ML-r2SCAN+U gives MnGaMoO₄ [P2, No. 3] (evaluated at temperature T = 300 K) an isotope-pure lattice thermal conductivity (LTC) of 9.9 W/m·K.

ML-DFT (r2SCAN) predicts that IrSbAs [P2₁/c, No. 14] has an average lattice thermal conductivity κ_L at 300 K without isotope scattering (Boltzmann transport equation, r2SCAN) of 24.8 W/m·K.

ML-r2SCAN+rVV10 predicts that Hf2(O2)F6 [Cmmm] (at 300 K) has an isotope-pure lattice thermal conductivity (LTC) of 6.2 W/m·K.

ML-DFT (r2SCAN) predicts that Cd₂ZrO₄ [P4₃22, No. 95] has an average lattice thermal conductivity κ_L at 300 K without isotope scattering (Boltzmann transport equation, r2SCAN) of 5.1 W/m·K.

ML-r2SCAN+rVV10 predicts that RbAgPuSe₃ [Cmcm, No. 63] (temperature: 300) has an average lattice thermal conductivity κ_L at 300 K without isotope scattering (Boltzmann transport equation, r2SCAN) of 1.38 W/m·K.

ML-DFT (r2SCAN) predicts that NaBrO2H2 [Cmcm] (at 300 K) has an isotope-pure lattice thermal conductivity (LTC) of 1.78 W/m·K.

ML-DFT (r2SCAN) predicts that ScGa₁₅N₁₆ [I4̄3m, No. 217] (evaluated at temperature T = 300 K) has an isotope-pure lattice thermal conductivity (LTC) of 124 W/m·K.

ML-r2SCAN+U gives MnSiGeO₆ [P1̄, No. 2] (evaluated at temperature T = 300 K) an isotope-pure lattice thermal conductivity (LTC) of 26.8 W/m·K.

ML-r2SCAN+U+rVV10 gives NiMoTeO6 [P21212] (at 300 K) an isotope-pure lattice thermal conductivity (LTC) of 2.89 W/m·K.

ML-r2SCAN+rVV10 predicts that Ac2HfS5 [Pnma] (temperature: 300) has an average lattice thermal conductivity κ_L at 300 K without isotope scattering (Boltzmann transport equation, r2SCAN) of 2.22 W/m·K.

ML-DFT (r2SCAN) predicts that SnC [R3m, No. 160] has an average lattice thermal conductivity κ_L at 300 K without isotope scattering (Boltzmann transport equation, r2SCAN) of 147 W/m·K.

ML-r2SCAN+U predicts that Ga₃CrO₆ [P2₁/m, No. 11] (evaluated at temperature T = 300 K) has an isotope-pure lattice thermal conductivity (LTC) of 14.7 W/m·K.

ML-r2SCAN+rVV10 gives Mg₄Zn₂Te₄SeS [Cm, No. 8] an average lattice thermal conductivity κ_L at 300 K without isotope scattering (Boltzmann transport equation, r2SCAN) of 7.3 W/m·K.

ML-r2SCAN+rVV10 gives SiTe2 [P1] (temperature: 300) an average lattice thermal conductivity κ_L at 300 K without isotope scattering (Boltzmann transport equation, r2SCAN) of 1.41 W/m·K.

ML-r2SCAN+rVV10 predicts that Ga₂GeS [R3m, No. 160] has an average lattice thermal conductivity κ_L at 300 K without isotope scattering (Boltzmann transport equation, r2SCAN) of 13.4 W/m·K.

ML-r2SCAN+rVV10 gives Ba2TeBr2 [P-3m1] an average lattice thermal conductivity κ_L at 300 K without isotope scattering (Boltzmann transport equation, r2SCAN) of 1.98 W/m·K.

ML-r2SCAN+rVV10 predicts that Cs2BaMg2InBi3 [R32] has an average lattice thermal conductivity κ_L at 300 K without isotope scattering (Boltzmann transport equation, r2SCAN) of 0.82 W/m·K.

ML-DFT (r2SCAN) gives SrF₂ [Fm3̄m, No. 225] (evaluated at temperature T = 300 K) an isotope-pure lattice thermal conductivity (LTC) of 10.1 W/m·K.

ML-DFT (r2SCAN) gives CaBi₂F₈ [P1, No. 1] (evaluated at temperature T = 300 K) an isotope-pure lattice thermal conductivity (LTC) of 1.01 W/m·K.

ML-DFT (r2SCAN) gives CaIn₂O₄ [Pnma, No. 62] (evaluated at temperature T = 300 K) an isotope-pure lattice thermal conductivity (LTC) of 4.1 W/m·K.

ML-r2SCAN+U gives CoTiWO₆ [C2/c, No. 15] (evaluated at temperature T = 300 K) an isotope-pure lattice thermal conductivity (LTC) of 4.7 W/m·K.

ML-DFT (r2SCAN) predicts that Ga4Zr3O12 [C2/m] (at 300 K) has an isotope-pure lattice thermal conductivity (LTC) of 7.2 W/m·K.

ML-r2SCAN+D4 gives Ge₃BiP₂ [C2/m, No. 12] an average lattice thermal conductivity κ_L at 300 K without isotope scattering (Boltzmann transport equation, r2SCAN) of 7.0 W/m·K.

ML-DFT (r2SCAN) predicts that BeNb₆Cd₂Si₃O₂₄ [P1̄, No. 2] has an average lattice thermal conductivity κ_L at 300 K without isotope scattering (Boltzmann transport equation, r2SCAN) of 2.51 W/m·K.

ML-DFT (r2SCAN) predicts that LiZnInGeP₂S₂ [P4̄2₁m, No. 113] has an average lattice thermal conductivity κ_L at 300 K without isotope scattering (Boltzmann transport equation, r2SCAN) of 14.6 W/m·K.

ML-r2SCAN+rVV10 gives BaGeAs₂ [I4̄2d, No. 122] (temperature: 300) an average lattice thermal conductivity κ_L at 300 K without isotope scattering (Boltzmann transport equation, r2SCAN) of 0.84 W/m·K.

ML-DFT (r2SCAN) gives Mg₆Ge₂Si [Immm, No. 71] an average lattice thermal conductivity κ_L at 300 K without isotope scattering (Boltzmann transport equation, r2SCAN) of 7.3 W/m·K.

ML-DFT (r2SCAN) gives HfSnGe2O7 [C2] (at 300 K) an isotope-pure lattice thermal conductivity (LTC) of 1.47 W/m·K.

ML-DFT (r2SCAN) predicts that PtSi₃As₂ [P1, No. 1] (evaluated at temperature T = 300 K) has an isotope-pure lattice thermal conductivity (LTC) of 24.6 W/m·K.

ML-DFT (r2SCAN) gives GaSbAs₂O₉ [P2₁2₁2₁, No. 19] an average lattice thermal conductivity κ_L at 300 K without isotope scattering (Boltzmann transport equation, r2SCAN) of 3.24 W/m·K.

ML-DFT (r2SCAN) predicts that ZnAlON [P3m1, No. 156] (temperature: 300) has an average lattice thermal conductivity κ_L at 300 K without isotope scattering (Boltzmann transport equation, r2SCAN) of 68 W/m·K.

ML-r2SCAN+rVV10 predicts that MnIn₂Zr₂Se₆ [C2/m, No. 12] (evaluated at temperature T = 300 K) has an isotope-pure lattice thermal conductivity (LTC) of 0.80 W/m·K.